We used a machine-learned model to estimate what the named method would give for every value below; these are not calculations or measurements. Some random noise has been added.

Property: neutral binding energy (referenced to the two isolated neutral defects, positive if pairing is favoured); system: the Co_i defect immediately neighbouring a single Se atom replacing O in SnO2 (P42/mnm); surrogate HSE06 value: 0.4 eV.
Our surrogate HSE06 estimate of the defect-pair binding energy for one Cd atom in place of a host Ge atom in the first coordination shell of Al at an interstitial site in SiGe (F-43m) (remark: all defects neutral) is 2.35 eV.
The surrogate r2SCAN+rVV10 value of the relaxed separation work for the Pb(111)/Ti-ended Mn5Si3-type Ti5Si3(10-11) junction incorporating H impurities at 5.7e14 cm⁻² (remark: this method has passed no lab check, and failed one on pairs that react) is 1.4 J/m2.
Modelling CdTe with the Cr-on-Cd substitution sitting right next to an extra F atom between lattice sites with surrogate HSE06, one finds that the binding energy (drop in energy from two distant neutral defects to one neutral pair) is 1.97 eV.
The predicted neutral-pair binding energy (positive when the pair is more stable than its separate neutral parts) for substitutional H on the O site and one Ni atom in place of a host Ti atom side by side in rutile TiO2, using surrogate HSE06, is 1.4 eV.
Modelling a layer of Mo(110) on a substrate of ZrO2(210) (polar orthorhombic hafnia structure) with N at 1/4 monolayer coverage sandwiched between them (remark: not checked against measurements) with surrogate r2SCAN, one finds that the relaxed work of separation (cost per unit area of detaching the film, with the impurity on the more favourable face) is 1.33 J/m2.
The short answer is that the surrogate HSE06 binding energy (energy released when two neutral defects form a neutral pair) for a defect pair in SiGe (F-43m) with one Ni atom in place of a host Si atom next to interstitial vanadium is 2.3 eV.
The best-site segregation energy obtained with surrogate r2SCAN for a single Hf interstitial at the Si(111) face beneath a layer of Sc5Si3 (remark: an idealized interface) is about -2.27 eV.
Question: For Ru occupying one Al site paired with substitutional P on the Al site at nearest-neighbour distance in α-Al2O3, what is the neutral-state binding energy in surrogate HSE06? Answer: 2.1 eV.
As for a complex of a single Bi atom replacing O and Li on the Mg sublattice at nearest-neighbour separation in MgO, the pair stabilization energy (energy saved by combining two neutral defects into a neutral complex) with surrogate HSE06 comes out at 1.65 eV.
Going by surrogate r2SCAN, the relaxed separation work for bixbyite-type In2O3(110) covered first with 11.0 B atoms per square nanometre and then with CuPd(110) (remark: not checked against measurements) should be 2.2 J/m2.
